Machine-learning estimates for real and hypothetical materials (not simulated directly)

When Mg₃P₄Pd₅Pt₁₅Au (Pmmm, #47) is calculated with ML-r2SCAN, the phonon-limited resistivity at 300 K is 25.7 μΩ cm.

We ran ML-r2SCAN on Ni₃RuSb₃ (Cc, #9) and found that its phonon-limited resistivity at 300 K is 38.5 μΩ cm.